| crystal | symmetry | method | plasma energy ħω_p [eV] |
|---|---|---|---|
| TaSe3Zn2 | P-3m1, #164 | ML-DFT (r2SCAN) | 2.30 |